InPtGe (space group C2/m); ML-DFT (r2SCAN); formation energy from the elements: -0.4 eV per atom
a-SiO2/(Ta,U)Ox/a-HfO2 (Ta:U = 50:50 in the interlayer); ML-DFT (r2SCAN) (remark: a learned potential made the glass; this method failed a lab check; the HfO2 is largely crystalline); Vth shift: -0.26 V
Ca2O17P6(001) (space group P21, No. 4); ML-DFT (r2SCAN); valence band maximum below the vacuum level: 8.3 eV
Ca6SeS2O15 (space group P-6); ML-DFT (r2SCAN); estimated VBM–CBM gap: 3.4 eV
CaF3K (space group Pbam, No. 55); ML-DFT (r2SCAN); static dielectric constant: 8
crystalline Hf3TiN4 on amorphous ZrO2; ML-DFT (r2SCAN) (remark: a learned potential made the glass); unrelaxed W_sep: 2.9 J/m2
ordered Rb0.5K0.5NaSe (space group P4mm, No. 99); ML-r2SCAN+rVV10; electron effective mass m*: 0.27 m_e
amorphous B38La38Hf16Si8 oxide; ML-DFT (r2SCAN) (remark: a learned potential made the glass); total dielectric constant (electronic + ionic): 14
YVO4 (space group Pbcn), Y vacancy, in the growth that favours it most; ML-r2SCAN with HSE06 band edges (remark: further charges may be stable); formation energy (EF = Eg/2): 3.8 eV
largely disordered RuPb/amorphous zirconia gate stack, with 2 O/nm² at the interface; ML-DFT (r2SCAN) (remark: a learned potential made the glass; this method failed a lab check); effective work function of the metal on the dielectric: 4.5 eV
a-Ta66Fe16O8H10 (at.%, density 2.140 g/cm³); ML-DFT (r2SCAN) (remark: a learned potential made the glass); total dielectric constant (electronic + ionic): 18
Mg2Si2Ag4Te3Se3S2 (space group C2); ML-DFT (r2SCAN); estimated VBM–CBM gap: 1.4 eV